Approximate values from a learned model (not calculations).

When BiHg4La3Cs4Te12 [P21] is calculated with ML-r2SCAN+SOC, the valence spin splitting is 16.87 meV.

When Ba7Fe4O15Br2 [Imm2] is calculated with ML-r2SCAN, the mean field temperature is 616 K.